Estimated by a model fitted to DFT

HfSiO4 (I41/amd), C at a Si site next to the Hf vacancy by estimated HSE06 => fixed-charge binding energy for C_Si(0) + v_Hf(0) → C_Si–v_Hf(0) 1.28 eV
zinc-blende AlAs, substitutional N on the As site directly beside the Cl_As substitutional defect by estimated HSE06 => binding energy (positive if they attract) (Cl_As(+1) + N_As(0) → Cl_As–N_As(+1)) 0.34 eV
2H-WS2 (P63/mmc), Ca on the W sublattice paired with C substituting for S at nearest-neighbour distance by ML-predicted HSE06 => charge-neutral pair binding energy 1.23 eV
hexagonal La2O3, Re_La-Zr_La pair by surrogate HSE06 => E_B (neutral) 0.8 eV
β-Si3N4 (P63/m), Na_Si-Zr_Si complex by ML-HSE06 => binding energy for Na_Si(0) + Zr_Si(0) → Na_Si–Zr_Si(0) 0.53 eV
θ-Al2O3, substitutional P on the Al site paired with the P-on-Al substitution at nearest-neighbour distance by ML-estimated HSE06 => pair binding energy (P_Al(-2) + P_Al(0) → P_Al–P_Al(-2)) 1.23 eV
zinc-blende Si$_{0.5}$Ge$_{0.5}$, complex of Al incorporated on the Si sublattice and vanadium incorporated on the Si sublattice, an ordered alloy by estimated DFT-HSE06 => E$_{b}$ (positive if bound) for $\mathrm{Al_{Si}}$ (q = -1) + $\mathrm{vanadium_{Si}}$ (q = -1) → ($\mathrm{Al_{Si}}$–$\mathrm{vanadium_{Si}}$) (q = -2) -0.26 eV
zinc-blende GaAs, Ga on As's site next to Sc on Ga's site by ML-HSE06 => binding energy with pair and constituents neutral 0.32 eV